Surrogate-model predictions

tetragonal FePd(101)/hexagonal MoS2(0001) interface by ML-estimated r2SCAN+rVV10 (remark: this method failed a lab check: work of separation) -> work per unit area to separate the interface into two free surfaces 1.2 J/m²
orthorhombic ZrO2(210)/orthorhombic CaNb2O6(100) interface by ML-estimated r2SCAN+rVV10 -> work per unit area to separate the interface into two free surfaces 1.6 J/m²
cubic Y2C3(110)/cubic SiGe(110) interface by ML-estimated r2SCAN+rVV10 (remark: this method failed a lab check: work of separation) -> work per unit area to separate the interface into two free surfaces 2.5 J/m²
rhombohedral RbHoS2(0001)/hexagonal Sc2O2S(0001) interface by ML-estimated r2SCAN+rVV10 -> work per unit area to separate the interface into two free surfaces 0.2 J/m²
hexagonal Pt2Ge(10-10)/trigonal MgI2(0001) interface by ML-estimated r2SCAN+rVV10 (remark: this method failed a lab check: work of separation) -> work per unit area to separate the interface into two free surfaces 0.4 J/m²
Fm-3m Rb2SnCl6(110) on Fd-3m ZnAl2S4(110) by ML-estimated r2SCAN+rVV10 -> work per unit area to separate the interface into two free surfaces 0.3 J/m²
P-6m2 WN(10-10) on P-3m1 SrZn2As2(10-11) by ML-estimated r2SCAN+rVV10 (remark: this method failed a lab check: work of separation) -> work per unit area to separate the interface into two free surfaces 0.8 J/m²
Pmmm KAuO2(011) on Fd-3m Ge(111) by ML-estimated r2SCAN+rVV10 -> work per unit area to separate the interface into two free surfaces 1.4 J/m²
trigonal HfTe2(0001)/cubic LaNi2(111) interface by ML-estimated r2SCAN+rVV10 -> work per unit area to separate the interface into two free surfaces 1.4 J/m²
orthorhombic Ni3B(010)/rhombohedral Ga2O3(0001) interface by ML-estimated r2SCAN+rVV10 (remark: this method failed a lab check: work of separation) -> work per unit area to separate the interface into two free surfaces 2.6 J/m²
cubic ThSe(100)/orthorhombic KAuO2(011) interface by ML-estimated r2SCAN+rVV10 (remark: this method failed a lab check: work of separation) -> work per unit area to separate the interface into two free surfaces 2.9 J/m²
Ce(001) on ZrO2(111) (baddeleyite structure) by ML-estimated r2SCAN+rVV10 (remark: this method failed a lab check: a work of adhesion's change between two substrates) -> reversible work per unit area to separate the interface into two free surfaces 1.8 J/m²
P4132 Nb3Al2C(110) on Fm-3m LaH2(110) by ML-estimated r2SCAN+rVV10 -> work per unit area to separate the interface into two free surfaces 2 J/m²
Fe(110) bonded to BaO-terminated BaZrO3(001) by ML-estimated r2SCAN+rVV10 (remark: this method failed a lab check: a work of adhesion's change between two substrates) -> reversible work per unit area to separate the interface into two free surfaces 1.2 J/m²
Cd(0001) bonded to HfSiO4(100) by ML-estimated r2SCAN+rVV10 (remark: this method failed a lab check: a work of adhesion's change between two substrates) -> reversible work per unit area to separate the interface into two free surfaces 0.5 J/m²
tetragonal SnO(001)/orthorhombic MoO3(100) interface by ML-estimated r2SCAN+rVV10 -> work per unit area to separate the interface into two free surfaces 0.6 J/m²
cubic Nb3Au(100)/cubic ZrRu(100) interface by ML-estimated r2SCAN+rVV10 -> work per unit area to separate the interface into two free surfaces 4.9 J/m²
hexagonal Ti(0001)/tetragonal MnPd(001) interface by ML-estimated r2SCAN+rVV10 -> work per unit area to separate the interface into two free surfaces 4.4 J/m²
hexagonal Co(10-11)/rhombohedral InF3(0001) interface by ML-estimated r2SCAN+rVV10 (remark: this method failed a lab check: work of separation) -> work per unit area to separate the interface into two free surfaces 0.9 J/m²
Au(001) bonded to Mo-terminated Mo3Si(001) by ML-estimated r2SCAN+rVV10 (remark: this method has passed no lab check, and failed one on pairs that react) -> reversible work per unit area to separate the interface into two free surfaces 3.2 J/m²
cubic SrPd2(100)/SiO2(001) [P41212] interface by ML-estimated r2SCAN+rVV10 (remark: this method failed a lab check: work of separation) -> work per unit area to separate the interface into two free surfaces 2.1 J/m²
cubic SrF2(111)/cubic GeTe(111) interface by ML-estimated r2SCAN+rVV10 -> work per unit area to separate the interface into two free surfaces 0.3 J/m²
hexagonal Ti(10-11)/hexagonal WSe2(0001) interface by ML-estimated r2SCAN+rVV10 (remark: this method failed a lab check: work of separation) -> work per unit area to separate the interface into two free surfaces 1.5 J/m²
tetragonal V8N(110)/cubic Li2S(110) interface by ML-estimated r2SCAN+rVV10 (remark: this method failed a lab check: work of separation) -> work per unit area to separate the interface into two free surfaces 1.5 J/m²